# ML estimates for known or invented materials (not simulated directly)

When orthorhombic Ba3 O4 Pb1 (Cmmm) is calculated with ML-r2SCAN shifted to the HSE06 gap, the onset of direct absorption at 1 per μm is 3.30 eV.
We ran ML-r2SCAN shifted to the HSE06 gap on orthorhombic Ba1 Hf1 N6 W2 (Amm2) and found that its onset of direct absorption at 1 per μm is 2.18 eV.
When Ba4Bi2S7 (R-3m) is calculated with ML-r2SCAN shifted to the HSE06 gap + spin-orbit coupling, the onset of direct absorption at 1 per μm is 1.42 eV.
We ran ML-r2SCAN+rVV10 shifted to the HSE06 gap on C17H19MnO2 (P-1) and found that its onset of direct absorption at 1 per μm is 4.58 eV.
We ran ML-r2SCAN shifted to the HSE06 gap on tetragonal Br1 F6 K3 Re1 (P4/mbm) and found that its onset of direct absorption at 1 per μm is 5.40 eV.
We ran ML-r2SCAN+rVV10 shifted to the HSE06 gap on Ge14H22N2Zr (Cmcm) and found that its onset of direct absorption at 1 per μm is 2.20 eV.
When orthorhombic Ba1 Mo1 N4 Sr2 (Pbca) is calculated with ML-r2SCAN shifted to the HSE06 gap, the onset of direct absorption at 1 per μm is 3.35 eV.
When rhombohedral O9 Sc4 Sr3 (R-3m) is calculated with ML-r2SCAN shifted to the HSE06 gap, the onset of direct absorption at 1 per μm is 5.39 eV.
We ran ML-r2SCAN+rVV10 shifted to the HSE06 gap on orthorhombic Ba3 F10 O2 Xe2 (Pnma) and found that its onset of direct absorption at 1 per μm is 4.71 eV.
We ran ML-r2SCAN shifted to the HSE06 gap + spin-orbit coupling on BiAlTeS2 (P21/m) and found that its onset of direct absorption at 1 per μm is 1.47 eV.
We ran ML-r2SCAN shifted to the HSE06 gap on triclinic O14 Rb2 Te2 W3 (P-1) and found that its onset of direct absorption at 1 per μm is 4.40 eV.
When monoclinic As2 K2 O9 Te1 (C2/c) is calculated with ML-r2SCAN shifted to the HSE06 gap, the onset of direct absorption at 1 per μm is 4.79 eV.
When Ca5MnFe4O10 (Fmmm) is calculated with ML-r2SCAN+U shifted to the HSE06 gap, the onset of direct absorption at 1 per μm is 2.22 eV.
We ran ML-r2SCAN+rVV10 shifted to the HSE06 gap on rhombohedral C6H6ClN (R-3c) and found that its onset of direct absorption at 1 per μm is 4.66 eV.
When monoclinic In1 S4 Se1 Si2 W1 (P2_1/c) is calculated with ML-r2SCAN+rVV10 shifted to the HSE06 gap, the onset of direct absorption at 1 per μm is 1.91 eV.
We ran ML-r2SCAN+rVV10 shifted to the HSE06 gap on monoclinic UH8C4N2O6 (C2/c) and found that its onset of direct absorption at 1 per μm is 4.35 eV.
When tetragonal As1 O8 P1 Sc2 (I-4m2) is calculated with ML-r2SCAN shifted to the HSE06 gap, the onset of direct absorption at 1 per μm is 6.43 eV.
We ran ML-r2SCAN shifted to the HSE06 gap + spin-orbit coupling on monoclinic At1 In1 Te1 (P2_1/c) and found that its onset of direct absorption at 1 per μm is 1.62 eV.
We ran ML-r2SCAN shifted to the HSE06 gap on rhombohedral B1 F6 Rb1 (R-3) and found that its onset of direct absorption at 1 per μm is 5.95 eV.
We ran ML-r2SCAN shifted to the HSE06 gap on CsCaSeO6 (P312) and found that its onset of direct absorption at 1 per μm is 2.09 eV.
When monoclinic Cr2 F7 (Cm) is calculated with ML-r2SCAN+U shifted to the HSE06 gap, the onset of direct absorption at 1 per μm is 3.24 eV.
We ran ML-r2SCAN shifted to the HSE06 gap on rhombohedral Cr1 In3 O6 (R3) and found that its onset of direct absorption at 1 per μm is 3.74 eV.
When monoclinic Cu1 O5 Si2 (C2/m) is calculated with ML-r2SCAN+U shifted to the HSE06 gap, the onset of direct absorption at 1 per μm is 4.52 eV.
We ran ML-r2SCAN shifted to the HSE06 gap on Sr6La2O11 (P1) and found that its onset of direct absorption at 1 per μm is 4.61 eV.
When orthorhombic As1 Nb1 O6 Sr1 (Fmm2) is calculated with ML-r2SCAN shifted to the HSE06 gap, the onset of direct absorption at 1 per μm is 4.66 eV.
When monoclinic C6H5BrO4S (P2_1/c) is calculated with ML-r2SCAN+rVV10 shifted to the HSE06 gap, the onset of direct absorption at 1 per μm is 4.44 eV.
When KNa7Cd2O7 (P21/c) is calculated with ML-r2SCAN shifted to the HSE06 gap, the onset of direct absorption at 1 per μm is 2.60 eV.
When orthorhombic As1 F1 O1 (Pna2_1) is calculated with ML-r2SCAN+rVV10 shifted to the HSE06 gap, the onset of direct absorption at 1 per μm is 5.73 eV.
We ran ML-r2SCAN+U shifted to the HSE06 gap on tetragonal Bi1 Mo1 O6 Sn1 (P4_2nm) and found that its onset of direct absorption at 1 per μm is 1.71 eV.
When monoclinic Ca2 Hf3 S8 (C2/m) is calculated with ML-r2SCAN+rVV10 shifted to the HSE06 gap, the onset of direct absorption at 1 per μm is 2.78 eV.
We ran ML-r2SCAN shifted to the HSE06 gap on trigonal Fr1 I1 O6 Pd1 (P3c1) and found that its onset of direct absorption at 1 per μm is 3.41 eV.
We ran ML-r2SCAN shifted to the HSE06 gap on monoclinic Al2 O5 Zn2 (P2_1) and found that its onset of direct absorption at 1 per μm is 4.61 eV.